Estimates for ideal, clean interfaces

estimated r²SCAN+rVV10 predicts that Pm-3m MgAu(100) on Fddd TiSi2(010) has a work of separation (WoS) of 2.3 J/m2.